Output of a DFT surrogate for materials that may not exist (not first-principles results)

When Sc2Se2S (space group I41md) is calculated with ML-r²SCAN+rVV10, the hole mass is 0.5 m_e.
We ran ML-DFT (r2SCAN) on ZrIrAg (space group P4/nmm) and found that its enthalpy of formation is -0.6 eV/atom.
We ran ML-HSE06 + spin-orbit coupling on the junction between In<sub>x</sub>Al<sub>1−x</sub>As (x = 0.8125) and gallium arsenide, pseudomorphic on In<sub>0.5625</sub>Al<sub>0.4375</sub>P(001) (remark: this method failed a lab check) and found that its VBO (first layer − the second layer) is 0.1 eV.
We ran ML-hybrid DFT (HSE06) on KUO3 (space group Pm-3m) and found that its predicted band gap E<sub>g</sub> is 3.9 eV.
We ran ML-r²SCAN with HSE06's shift on amorphous B<sub>0.66</sub>Zn<sub>0.25</sub>Hf<sub>0.09</sub>O<sub>1.42</sub> (remark: a learned potential made the glass; this method failed a lab check) and found that its predicted Tauc gap energy E<sub>T</sub> is 5.7 eV.
When the junction between Si<sub>1−x</sub>Ge<sub>x</sub> (x = 0.84375) and Si<sub>1−x</sub>Ge<sub>x</sub> (x = 0.75), pseudomorphic on Si<sub>0.875</sub>Sn<sub>0.125</sub>(110) is calculated with ML-HSE06 + spin-orbit coupling (remark: this method failed a lab check), the VBO (first layer − the second layer) is 0.1 eV.
We ran ML-r²SCAN+rVV10 with HSE06 band edges on an yttrium(0001) contact to germanium selenide monolayer (remark: this method failed a lab check) and found that its n-type Schottky barrier is 1.0 eV.
When berlinite-type aluminum phosphate (10−12) with a gold(001) overlayer is calculated with ML-r²SCAN+rVV10 with HSE06 band edges, the n-type Schottky barrier is 3.3 eV.
When Ra<sub>4</sub>Cr<sub>4</sub>Ag<sub>3</sub>O<sub>16</sub>(112) (space group I4/m) is calculated with ML-DFT (r2SCAN), the workfunction is 4.4 eV.
We ran ML-r²SCAN with HSE06 band edges on K on 4H-SiC(000-1) (remark: this method failed a lab check) and found that its n-type Schottky barrier is 3.1 eV.
We ran ML-DFT (r2SCAN) on Sr<sub>2</sub>Sn<sub>3</sub>O<sub>8</sub> (space group C2/m) (calculated at 300 K) and found that its lattice contribution to thermal conductivity in the isotopically pure limit is 9 W/m-K.
We ran ML-DFT (r2SCAN) on Be<sub>15</sub>CoO<sub>16</sub>(010) (space group Cm) and found that its surface energy γ is 1.5 J m⁻².